| formula | symmetry | case | method | remark | result |
|---|---|---|---|---|---|
| InₓGa₁₋ₓAs (x = 0.5625)/InₓAl₁₋ₓP (x = 0.75) heterostructure, (110) orientation, at the in-plane lattice constant of Ge | - | - | ML-HSE06 with spin–orbit coupling | this method failed a lab check | Ev(In₀.₅₆₂₅Ga₀.₄₃₇₅As) - Ev(In₀.₇₅Al₀.₂₅P) 0.7 eV |
| WCaO₄ (112) | Cmcm | from the bulk band edges | ML-r2SCAN | - | ionisation energy 7.9 eV |
| Rb2Y2(SeO3)3F2 | Cm | F migration by the interstitial mechanism, charge: -1, path: the easiest | ML-HSE06 on a learned potential's paths | - | activation barrier for hopping 0.4 eV |
| Sb₃SiSe₆ | R3 | - | ML-r2SCAN | - | elastic shear modulus 6 GPa |
| Sc₂O₃ | C2/m | point defect Hᵢ, under the most favorable growth conditions for the defect | ML-r2SCAN with HSE06 band edges | further charges may be stable | formation energy ΔEf with the Fermi level at the center of the bandgap 1.0 eV |
| RbLiSi2O5 | P21 | - | ML-HSE06 | - | predicted bandgap 6.5 eV |
| Bi dissolved in Co at 400 K | - | - | ML-r2SCAN | - | intergranular segregation free energy -1.1 eV |
| YSiZn (011) | Cmcm | - | an ML model of the study of adsorption in HSE06+D4 (starting from r2SCAN's structures) | - | energy of adsorption of hydrogen from D4-corrected HSE06 -0.6 eV |